Machine-learning estimates, not calculations

monoclinic HfO2 in P21/c, B on Hf's site next to interstitial O by surrogate HSE06 (remark: shallow levels aren't counted) → (1-/3-) transition level above the valence band 2.66 eV